Estimates from a network trained on simulations.

Compound & Space group & Functional & Estimated energy gap [eV] \\
\hline
CuSe₄Tl₂V & C2/c, No. 15 & ML-r2SCAN+rVV10 & 0.90 \\